A fitted model's guesses (not simulated directly).

Q: What does ML-DFT-r2SCAN give for La2MnGe4 [Amm2]?
A: The plasma energy in r2SCAN is 2.4 eV.